Estimated by a model fitted to DFT

a CoPt(001) [P4/mmm]/MoC(10-10) [P-6m2] junction was studied in estimated r²SCAN+rVV10, where its work of separation equals 5 J/m².

P-3m1 Zr5Te6(10-11) on Fm-3m Ag(110) was studied in estimated r²SCAN+rVV10, where its work of separation equals 1.04 J/m².

a CuAu<sub>3</sub>(110) [Pm-3m]/Ru(0001) [P6<sub>3</sub>/mmc] junction was studied in estimated r²SCAN+rVV10, where its work of separation equals 3.25 J/m².

a Hf<sub>3</sub>AlN(010) [Cmcm]/W(110) [Im-3m] junction was studied in estimated r²SCAN+rVV10, where its work of separation equals 5.19 J/m².

a SrTe(100) [Fm-3m]/PbS(100) [Fm-3m] junction was studied in estimated r²SCAN+rVV10, where its work of separation equals 0.42 J/m².

Within estimated r²SCAN+rVV10, a MgCu<sub>2</sub>(100) [Fd-3m]/Ge(111) [Fd-3m] junction (remark: this method failed a lab check: work of separation) is found to have a work of separation of 2.14 J/m².

a TiGa<sub>3</sub>(101) [I4/mmm]/GeS(001) [Pnma] junction was studied in estimated r²SCAN+rVV10 (remark: this method failed a lab check: work of separation), where its work of separation equals 0.8 J/m².

Within estimated r²SCAN+rVV10, a HoS(100) [Fm-3m]/ScRh<sub>3</sub>(111) [Pm-3m] junction is found to have a work of separation of 2.47 J/m².

Within estimated r²SCAN+rVV10, a Ba<sub>2</sub>CaWO<sub>6</sub>(001) [I4/m]/ZnGa<sub>2</sub>O<sub>4</sub>(100) [Fd-3m] junction is found to have a work of separation of 2.08 J/m².

Ir(111) on N-ended Ta2N(0001) (ε-Fe2N structure) was studied in estimated r²SCAN+rVV10 (remark: this method has passed no lab check, and failed one on pairs that react), where its work of separation equals 2.86 J/m².

an Au(110) [Fm-3m]/LaZn(100) [Pm-3m] junction was studied in estimated r²SCAN+rVV10, where its work of separation equals 3.38 J/m².

a Nb<sub>3</sub>B<sub>2</sub>(100) [P4/mbm]/CaCd<sub>2</sub>Sb<sub>2</sub>(10-11) [P-3m1] junction was studied in estimated r²SCAN+rVV10 (remark: this method failed a lab check: work of separation), where its work of separation equals 2.01 J/m².

Within estimated r²SCAN+rVV10, a Na(100) [Im-3m]/CuAl(001) [C2/m] junction is found to have a work of separation of 1.39 J/m².

a Ti<sub>3</sub>InN(100) [Pm-3m]/NaCl(100) [Fm-3m] junction was studied in estimated r²SCAN+rVV10 (remark: this method failed a lab check: work of separation), where its work of separation equals 0.34 J/m².

a Li(100) [Im-3m]/MgO(100) [Fm-3m] junction was studied in estimated r²SCAN+rVV10 (remark: this method failed a lab check: work of separation), where its work of separation equals 0.49 J/m².

WSi<sub>2</sub>(110) covered by Na(110) was studied in estimated r²SCAN+rVV10 (remark: this method has passed no lab check, and failed one on pairs that react), where its work of separation equals 1.37 J/m².